GaIr₄ (I4/mmm), (301)-oriented surface
functional: ML-r²SCAN
surface energy σ: 2.00 J m⁻²

cubic Si (110) with a monoclinic ZrS₃ (001) overlayer, coincidence cell 3
functional: ML-r2SCAN+rVV10
remark: this method failed a lab check
work of interfacial separation: 1.02 J m⁻²

Ga₂N₄W (I-42d), Sn_W
functional: an ML model of the study of a defect (r2SCAN+rVV10, against HSE06's band edges, with one trapped carrier's self-interaction removed)
remark: further charges may be stable
formation energy of the defect with the Fermi level at mid-gap, under growth conditions that favour it: 4.05 eV

amorphous Ca67Si25Y8 oxide
functional: ML-r²SCAN
remark: a learned potential made the glass
dielectric constant κ (static): 11.9

CoF₄ (2L)
functional: ML-r2SCAN+rVV10
remark: this method failed a lab check
interlayer separation energy: 0.287 J m⁻²

melt-quenched amorphous Ga–Sb–Te (20 at.% Ga, 24 at.% Sb and 56 at.% Te)
functional: ML-r2SCAN+rVV10
remark: a learned potential made the glass
mass per unit volume: 5.59 g cm⁻³

Sc₃Ti₂Y (P4mm)
functional: ML-r²SCAN
predicted VBM–CBM gap: 0.00 eV

monoclinic As₂Se₃ (010) on cubic Si (100), coincidence cell 2
functional: ML-r2SCAN+rVV10 with HSE06 band edges
valence band lineup (As₂Se₃ measured from Si): -0.31 eV

Ca₅Ag₃/GaAs (100) stack
functional: ML-r²SCAN
interfacial energy σ: -1.49 J m⁻²

melt-quenched amorphous SiAlYOx (Si:Al:Y = 65:23:12)
functional: an ML model of a learned potential
density (d): 2.65 g cm⁻³

melt-quenched amorphous hafnium tantalum oxide (Ta/(Hf+Ta) = 0.15)
functional: ML-r2SCAN with HSE06's shift
remark: a learned potential made the glass; this method failed a lab check
predicted Tauc bandgap E_g: 5.05 eV

P₄SiSr₄ (P4₂/nmc), absolute temperature 300 K
functional: ML-r²SCAN
k_L (no isotope scattering): 3.7 W/m-K